Rough figures, taken from calculations and perturbed at random

{"formula": "HfO2", "sg": "P21/c", "case": "La migration by the interstitial mechanism, monoclinic, charge +3", "xc": "approximate HSE06", "remark": "In r2SCAN a form with the displaced host atom further from the guest, or the host further rearranged, lies up to 0.1 eV below the lowest compact form", "[1 1 0] migration barrier [eV]": 1.89}